Surrogate-model predictions for possibly hypothetical materials (not first-principles results)

## Zr5Si3N (P63/mcm), (0001) surface
an ML model of the study of adsorption in HSE06+D4 (starting from r2SCAN's structures) results
energy of adsorption of hydrogen from D4-corrected HSE06: -1.42 eV

## Sm$_{2}$(CN$_{2}$)$_{3}$ (Cmmm, #65)
ML-r2SCAN+rVV10 results
shear modulus: 36.1 GPa

## Ag$_{3}$CuIn$_{4}$Te$_{8}$ (P$\bar{4}$, #81)
ML-r2SCAN+rVV10 results
r2SCAN-BTE orientationally averaged lattice thermal conductivity at 300 K in the isotopically pure limit: 1.77 W/mK

## film of V$_{3}$Cd on amorphous HfSiO$_{4}$
ML-r²SCAN results
remark: a learned potential made the glass
work of adhesion W$_{ad}$ for rigid separation: 0.85 J m⁻²

## WSe$_{2}$ monolayer on a Cu(111) electrode
ML-r2SCAN+rVV10 results
work of adhesion W$_{adh}$ for rigid separation: 0.78 J m⁻²

## FeGe/AlGaSb$_{2}$(001)
ML-r2SCAN with HSE06 band edges results
remark: this method failed a lab check
Φ$_{Bn}$: 0.45 eV

## C$_{16}$H$_{10}$N$_{4}$ (P$\bar{1}$, #2)
ML-r2SCAN+rVV10 results
formation energy: 0.10 eV/atom

## Ca$_{4}$ZnO$_{5}$ (I4, #79)
ML-r²SCAN results
remark: without LO-TO splitting
highest phonon wavenumber at q = 0 (without LO–TO splitting): 472 cm⁻¹

## CaYC$_{4}$ (I4$_{1}$/amd, #141), Y–C exchange defect, charge: 0
ML-r²SCAN results
antisite pair formation energy (nearby sites): 6.90 eV

## Sc$_{2}$RhOs$_{4}$CrB$_{2}$ (P4/mbm, #127)
ML-r²SCAN results
shear modulus: 139 GPa

## Al$_{2}$VF$_{8}$ (C2/c, #15)
ML-r2SCAN+U+rVV10 and HSE06 results
ε$_{s}$: 4.52

## BaCuInS$_{3}$ (Cmcm, #63), barium-on-copper antisite
ML-HSE results
remark: further charges may be stable
(0/+) donor level above the valence band: 1.50 eV

## Ba$_{4}$AuAsO (Cmcm, #63)
ML-r2SCAN+rVV10 results
estimated E$_{gap}$: 0.00 eV

## Y$_{5}$PtSb$_{2}$ (Pnma, #62)
ML-r2SCAN+rVV10 results
formation energy: -1.13 eV/atom

## h-BN monolayer on a Cu$_{3}$Au(111) electrode
ML-r2SCAN+rVV10 with HSE06 band edges results
remark: this method failed a lab check
Φ$_{Bn}$: 3.27 eV

## β-AlGa$_{0.75}$In$_{0.25}$O$_{3}$/β-Ga$_{0.5}$Al$_{1.5}$O$_{3}$ heterostructure, (001) orientation, at the in-plane lattice constant of β-Ga$_{2}$O$_{3}$
an ML model of a dielectric-dependent hybrid+SOC results
remark: this method failed a lab check
CBO (β-Al$_{1.5}$Ga$_{0.5}$O$_{3}$ relative to β-AlIn$_{0.25}$Ga$_{0.75}$O$_{3}$): 0.72 eV